Learned estimates of DFT results for real and hypothetical materials (not simulated directly)

Formula & Symmetry & Case & Theory & Remark & Result \\
\hline
orthorhombic SnZnSiO₅ & Cmme & - & ML-r2SCAN meta-GGA & - & total (electronic + ionic) dielectric constant 9.3 \\
Y4AlTe3 & P2/c & Y migration by the vacancy mechanism, path: the easiest & ML-r2SCAN on a learned potential's paths & - & migration barrier 1.78 eV \\
AuOs on amorphous HfO2 with 2 O/nm² between them & - & - & ML-r2SCAN meta-GGA & a learned potential made the glass; this method failed a lab check & eWF 5.16 eV \\
LiRuO3 & R-3 & - & ML-r2SCAN meta-GGA & - & high-frequency dielectric constant 7.83 \\
monoclinic CdP₂ & P2₁/c & phosphorus-site vacancy & ML-DD-RSH-CAM & further charges may be stable & (1+/0) CTL above the VBM 0.69 eV \\
trigonal BAs₃N & P312 & - & ML-r2SCAN meta-GGA & - & estimated band-gap energy 1.04 eV \\
Au2RhGe & P4/mmm & - & ML-r2SCAN meta-GGA & - & estimated band-gap energy 0.00 eV \\
glassy Al-Sr-O-N (cation ratio Al:Sr = 91:9, N/(N+O) = 0.27) & - & - & ML-r2SCAN meta-GGA & a learned potential made the glass & estimated band gap including tail states 3.03 eV \\
cubic CdS(110)/CsS(011) interface & - & - & ML-r2SCAN+rVV10 with HSE06 band edges & - & hole barrier from CdS into CsS -1.13 eV \\
Er5Ga3 on H-terminated diamond(001) & - & - & ML-r2SCAN with HSE06 band edges & this method failed a lab check; 4f levels left out & Schottky barrier Φn 3.74 eV \\
tetragonal AlAg₂BTe₄ & I4̄ & - & ML-r2SCAN meta-GGA & - & high-frequency dielectric constant 8.8 \\
trigonal Ti₃N₂O₄F₁₀ & P3̄m1 & - & ML-r2SCAN+U & - & effective mass of holes 10.5 m_0 \\
orthorhombic Tb₃MnCu₁₂Sb₁₀Pd(101) & Pmm2 & - & ML-r2SCAN meta-GGA & - & r2SCAN-calculated sulfur adsorption energy ΔE_S -1.38 eV \\
monoclinic P₂Mo₃O₁₄ & C2 & - & ML-HSE06 hybrid DFT & - & enthalpy of formation -1.94 eV/atom \\
ZrTe₂(0001) deposited on CaMnO₃(100) & - & - & ML-r2SCAN+rVV10 with HSE06 band edges & this method failed a lab check & Schottky barrier Φn 0.24 eV \\
tetragonal InSr₂O₃F & P4/nmm & oxygen-site vacancy & ML-DD-RSH-CAM & further charges may be stable & (1+/0) CTL above the VBM 3.27 eV \\
hexagonal AgLa₃SiSe₇ & P6₃ & - & ML-HSE06 hybrid DFT & - & estimated band-gap energy 2.36 eV \\
glassy B-Hf-Zr-O-N (cation ratio B:Hf:Zr = 46:41:13, N/(N+O) = 0.38) & - & - & ML-r2SCAN with HSE06's shift & a learned potential made the glass; this method failed a lab check & estimated Tauc gap energy ET 3.81 eV \\
PtMgCr(PO4)2 & Pmmn & at 300 K & ML-r2SCAN+U & - & isotopically pure κph 7.0 W/m-K \\
Ba3AsO & Pm-3m & - & ML-r2SCAN meta-GGA & - & intrinsic resistivity at 300 K 48 μΩ cm \\
hexagonal Sr₂Ba₃S₈O₃₂ & P6₁ & - & ML-r2SCAN meta-GGA & - & total (electronic + ionic) dielectric constant 6.8 \\
orthorhombic Au₄VSb₃ & Cmmm & - & ML-r2SCAN meta-GGA & - & K0 95 GPa \\
NaLiCuP & Pmn21 & - & ML-r2SCAN and r2SCAN+rVV10 & - & high-frequency dielectric constant 8.6 \\
hexagonal W₂RhFe₂Al & P6̄m2 & - & ML-r2SCAN meta-GGA & - & enthalpy of formation -0.08 eV/atom \\